# Output of a DFT surrogate for materials that may not exist (not first-principles results)

1. SrLaPt₈B₂ (strontium lanthanum platinum boride) (P6/mmm): ML-r²SCAN intraband plasma frequency 3.8 eV
2. Tl₂MgMnF₆ (thallium magnesium manganese fluoride) (Fm3̄m): ML-HSE06 predicted band-gap energy 4.6 eV
3. AlInGaAs₃ (aluminum indium gallium arsenide) (P2₁/c): ML-DD-r2SCANH with spin-orbit coupling predicted band-gap energy 1.4 eV
4. Sn₂SiO₄ (P3̄): ML-r2SCAN0 static relative permittivity 10
5. Zr₂MoO₇ (zirconium molybdenum oxide) (P2₁/c): ML-r²SCAN incompressibility 76 GPa
6. NaHO(100) surface (Pnma): ML-r²SCAN valence band maximum below the vacuum level 4.5 eV
7. AlSeI (Pca21): ML-r²SCAN formation energy per atom -0.9 eV per atom
8. BaSe (100) deposited on CdBr₂ (0001) [4H polytype]: ML-r2SCAN+rVV10 with HSE06 band edges valence-band offset (BaSe minus CdBr₂) 3.1 eV
9. amorphous Si71Fe24B5 oxide: ML-r2SCAN+rVV10 (remark: a learned potential made the glass) gravimetric density 2.6 g/cc
10. Te₀.₄₁Se₀.₃Sb₀.₂₉ glass: ML-r2SCAN with HSE06's shift (remark: a learned potential made the glass; this method failed a lab check) predicted Tauc gap 0.8 eV
11. Y₂MnNi₃Ga₄ intermetallic (P4̄m2): ML-r²SCAN intraband plasma frequency 3.5 eV
12. Zn₀.₅Cd₀.₅Se/GaAs₀.₅₆₂₅Sb₀.₄₃₇₅ interface, (110) orientation, at the in-plane lattice constant of InP: ML-HSE06 with spin–orbit coupling (remark: this method failed a lab check) valence-band offset (Zn₀.₅Cd₀.₅Se minus GaAs₀.₅₆₂₅Sb₀.₄₃₇₅) -1.3 eV